Estimates for ideal, clean interfaces

Formula, Functional, Remark, Result
orthorhombic Sr2Nb2O7(010)/cubic ZnAl2O4(100) interface, estimated r2SCAN+rVV10, -, work per unit area to separate the interface into two free surfaces 1.21 J m⁻²
La(111)/LaOBr(001) interface, estimated r2SCAN+rVV10, this method failed a lab check: a work of adhesion's change between two substrates, reversible work per unit area to separate the interface into two free surfaces 0.59 J m⁻²
Fm-3m Au(110) on P-3m1 SrMg2Sb2(0001), estimated r2SCAN+rVV10, this method failed a lab check: work of separation, work per unit area to separate the interface into two free surfaces 1.91 J m⁻²
P21/m ZrS3(001) on P4mm PbTiO3(100), estimated r2SCAN+rVV10, -, work per unit area to separate the interface into two free surfaces 0.4 J m⁻²